| Formula | Space group | Method | Electron effective mass [electron masses] |
|---|---|---|---|
| In2Li2SeS3 | C2 | ML-r²SCAN+rVV10 | 0.3 |
| IrNaRbCl6 | P-31c | ML-r²SCAN+rVV10 | 16 |